Estimates for ideal, clean interfaces

Compound	Method	Remark	Result
cubic Si (100)/tetragonal Sr3Ti2O7 (001)	ML-estimated r2SCAN+rVV10	-	separation work 2.16 J/m²
cubic BaMoO3 (100)/cubic Mo3Si (100)	ML-estimated r2SCAN+rVV10	-	separation work 2.9 J/m²
Pm-3m CuAu3(110) on Pbcn CaNb2O6(100)	ML-estimated r2SCAN+rVV10	this method failed a lab check: work of separation	separation work 0.96 J/m²
RuAl (110)/BeAl2O4 (100)	ML-estimated r2SCAN+rVV10	this method failed a lab check: a work of adhesion's change between two substrates	ideal work of separation (W_sep) 1.55 J/m²
perovskite Ti3AlC (110)/tetragonal TiAl3 (001)	ML-estimated r2SCAN+rVV10	-	separation work 3.64 J/m²
tetragonal CuAu (001)/bcc Li (100)	ML-estimated r2SCAN+rVV10	-	separation work 2.42 J/m²
B2 YAg (100)/tetragonal TiAl (110)	ML-estimated r2SCAN+rVV10	-	separation work 2.45 J/m²
trigonal SrGeTeO6 (11-20)/rhombohedral LiRhO2 (0001)	ML-estimated r2SCAN+rVV10	-	separation work 1.39 J/m²